Output of a DFT surrogate (not calculations):

Crystal  Symmetry  Case  Theory  Remark  Result
CaSb2 (calcium antimonide)  P2_1/m, No. 11  (013) face  ML-r2SCAN+rVV10  -  WF 3.8 eV
amorphous Al53Nb23Hf16B8 oxide  -  -  ML-r2SCAN+rVV10  a learned potential made the glass  ΔE_f -3.2 eV/atom
InAgAs2Se6  P-31c, No. 163  -  ML-r2SCAN+rVV10  without LO-TO splitting  top zone-centre optical mode 293 1/cm
amorphous Hf0.35La0.35Nb0.3O1.975  -  -  ML-r2SCAN+rVV10  a learned potential made the glass  gravimetric density 6.8 g/cm^3
Pm-3m ScF3(110)/Pnma Ca2Ge(001)  -  -  ML-r2SCAN+rVV10 with HSE06 band edges  -  valence band offset (ScF3 relative to Ca2Ge) -7.0 eV
a-SiO2/a-HfO2 interface with Y–Al oxide interlayer (cation ratio 75:25)  -  -  ML-r2SCAN  a learned potential made the glass; this method failed a lab check; the HfO2 is largely crystalline  V_th shift -0.29 V
PdBr2 (palladium bromide)  Pnnm, No. 58  (001) face  ML-r2SCAN+D4  -  VBM depth below vacuum 6.2 eV
MgIn2SnAs4 (magnesium indium tin arsenide)  I-42m, No. 121  Zr(Mg)  an ML model of the study of a defect (r2SCAN+rVV10, against HSE06's band edges)  further charges may be stable  formation energy of the defect with the Fermi level at mid-gap, under growth conditions that favour it 1.6 eV
intermetallic Ba4AuZn2  Cmcm, No. 63  -  ML-r2SCAN  -  G 8 GPa
P6_3/mmc VP(10-10) covered by Pmmn CuTe(001)  -  -  ML-r2SCAN+rVV10  this method failed a lab check  interface separation energy 0.4 J/m2
BaNd2PdO5 (barium neodymium palladium oxide)  P6_3mc, No. 186  -  ML-r2SCANh  without LO-TO splitting  top zone-centre optical mode 685 1/cm
Ho5Re2O12  C2/m  -  ML-HSE06  4f levels left out  estimated bandgap 0.9 eV
CdAlSiAs3  Cc  (22-3) surface, from the bulk band edges  ML-HSE06  -  VBM depth below vacuum 5.5 eV
Li2HfN2 (lithium hafnium nitride)  R-3m, No. 166  -  ML-r2SCAN  without LO-TO splitting  top zone-centre optical mode 664 1/cm
P6_3/mmc AuSn(10-11) contact on P4_2/mnm GeO2(100)  -  -  ML-r2SCAN+rVV10 with HSE06 band edges  this method failed a lab check  Φ_Bn -0.1 eV
RbMnIO6  P312  -  ML-r2SCAN  -  m_e* 3 m_0
intermetallic Lu9Mn4Al2Fe21(10-14) slab  R-3m, No. 166  -  ML-r2SCAN  -  specific surface energy 2.0 J/m2
amorphous Si72N11H17 at 2.424 g/cm³  -  -  ML-r2SCAN+rVV10  a learned potential made the glass  ΔE_f 0.0 eV/atom
Sc on InAs(001)  -  -  ML-r2SCAN  -  interface energy E_int -2.7 J/m2
Fe4NiRu3O4 (iron nickel ruthenium oxide)  P4/mmm, No. 123  -  ML-r2SCAN  -  B_0 199 GPa
ZnGeAs2(110) slab  I-42d, No. 122  -  ML-r2SCAN  -  VBM depth below vacuum 5.2 eV
amorphous SiBOxNy (Si:B = 67:33, O:N = 79:21)  -  -  ML-r2SCAN+rVV10  a learned potential made the glass  E-modulus 74 GPa
YAgTe2 (yttrium silver telluride)  P-42_1m, No. 113  Ti(Y), at the chemical potential limit most favorable to the defect  ML-r2SCAN+rVV10 with HSE06 band edges  further charges may be stable  formation energy for E_F in the middle of the band gap 0.8 eV
GeVO4  Cmmm, No. 65  -  ML-r2SCAN+U  -  B_0 263 GPa
Na2HgO2 (sodium mercury oxide)  I4/mmm, No. 139  Li(Na), at the chemical potential limit most favorable to the defect  ML-r2SCAN with HSE06 band edges  further charges may be stable  formation energy for E_F in the middle of the band gap 0.4 eV
C9H7NS  P2_12_12_1, No. 19  -  ML-r2SCAN+rVV10  -  B_0 12 GPa
Cu2MgSnS4  P1  -  ML-HSE06  -  electronic contribution to the dielectric constant 6.5
Li4P3NbO12  R3, No. 146  -  ML-r2SCAN  -  direction-averaged coefficient of linear thermal expansion (CLTE) at 300 K 13 ppm/°C
Na2KGaP2 (sodium potassium gallium phosphide)  Cmce, No. 64  temperature: 300 K  ML-r2SCAN  -  phonon thermal conductivity of the isotopically pure crystal 1.8 W m⁻¹ K⁻¹
intermetallic Zr3Fe8Sn(10-14) slab  R3m, No. 160  -  ML-r2SCAN  -  WF 3.7 eV
junction between AlInN (18.75% Al) and AlN on a (10−10) Al0.1875Ga0.8125N substrate  -  -  ML-HSE06+SOC  this method failed a lab check  conduction band offset (AlN relative to Al0.1875In0.8125N) 1.7 eV
crystalline Ti3HfN4–a-HfO2 interface  -  -  ML-r2SCAN  a learned potential made the glass; this method failed a lab check  effective workfunction Φ_eff 3.6 eV